These calculated values have been blurred a little, so none is exact

Calculations on Ti on Hf's site next to interstitial O in HfO2 (Pca21) with approximate HSE06 (remark: Ti_Hf–O_i(-6) may not be converged) yield a ε(-4/-6) referenced to the valence band edge of 5.74 eV.